At the ML-r²SCAN+rVV10, from the Fermi surface level, TiMoAs2 in P4/mmm, No. 123 shows an average plasma frequency of 4.86 eV.

At the ML-r²SCAN and r²SCAN+rVV10 level, RbBaVS4 in Pnma, No. 62 shows an optical permittivity ε_opt of 4.88.